Properties predicted by machine learning for materials that may not exist (not simulated directly):

HfAlZrO$_x$N$_y$ glass (Hf:Al:Zr = 56:24:20, O:N = 55:45) | ML-r2SCAN meta-GGA (remark: a learned potential made the glass) | ε(0) 22.1
a-Be$_{0.8}$Ti$_{0.2}$O$_{1.03}$N$_{0.11}$/Si heterojunction | ML-r²SCAN with hybrid band edges (remark: a learned potential made the glass; this method failed a lab check) | CBO (barrier for electrons) 0.97 eV
BaPd2Sb2 (P4/nmm), (100) surface | ML-r2SCAN meta-GGA | surface energy 0.66 J/m²
P$\bar{3}$m1 HfTe$_2$(0001) deposited on Fm$\bar{3}$m SrF$_2$(111) | ML-r²SCAN+rVV10 with HSE06 band edges (remark: this method failed a lab check) | Schottky barrier to the conduction band 4.58 eV
RbCr$_4$VSe$_8$ (F$\bar{4}$3m) | ML-r2SCAN meta-GGA | electron effective mass 1.54 mₑ
In$_8$P$_3$OS$_4$ (R$\bar{3}$m) | ML-r2SCAN meta-GGA | bare plasma frequency ω$_{pl}$ 3.47 eV
La$_4$NiSb$_5$ (P1) | ML-r²SCAN+rVV10 | formation enthalpy -1.17 eV per atom
VSi2 on β-Ga2O3(100) | ML-r2SCAN meta-GGA | specific interfacial energy 0.93 J/m²
Sb$_2$S$_2$Se (R$\bar{3}$m), Se-on-S antisite (Se$_{\mathrm{S}}$), growth conditions giving the lowest defect formation energy | ML-r²SCAN+rVV10 with HSE06 band edges (remark: further charges may be stable) | defect formation enthalpy with the Fermi energy at midgap -0.05 eV
Ba$_2$CaAs$_2$ (P2$_1$/c) | ML-DD-r²SCANH with spin-orbit coupling | predicted band-gap energy 2.23 eV
IrSbS (Pbca), Zn on S's site | ML-r²SCAN with HSE06 band edges (remark: further charges may be stable) | transition level ε(+/0) measured from the VBM 0.78 eV
Pd(100)/1L GaS contact | ML-r²SCAN+rVV10 | unrelaxed work of separation W$_{sep}$ 1.33 J/m²